## Sn₅₁S₄₉ glass (at.%)
ML-r2SCAN+rVV10 results
remark: a learned potential made the glass
Young's modulus: 32 GPa

## MoNi₃/diamond(001) contact
ML-DFT-r2SCAN results
interfacial energy σ: 3.7 J/m^2